At the ML-r²SCAN+rVV10 with HSE06 band edges level, cubic SrTiO₃(100)/orthorhombic FeSe₂(010) shows a hole barrier from SrTiO₃ into FeSe₂ of -1.03 eV.

At the ML-r²SCAN+rVV10 level, triclinic Pr₆CuW₂O₁₃Cl₅ (P1̄) shows a bulk modulus of 107 GPa.

At the ML-r2SCAN level, Pd2VIn (Fm-3m) shows a predicted band gap E_g of 0.00 eV.

At the ML-r²SCAN with hybrid band edges level, amorphous B₀.₈Dy₀.₂O₁.₅ on a GaN substrate (remark: a learned potential made the glass; this method failed a lab check; 4f levels left out) shows an electron injection barrier of 3.79 eV.